Calculated results with some random noise added

A nearest-neighbor pair of interstitial hydrogen and magnesium replacing a hafnium atom in HfZrO4 (Pc) (an ordered alloy) was studied in approximate HSE06, where its binding energy (positive if they attract) (Mg_Hf(-2) + H_i(+1) → Mg_Hf–H_i(-1)) equals 0.82 eV.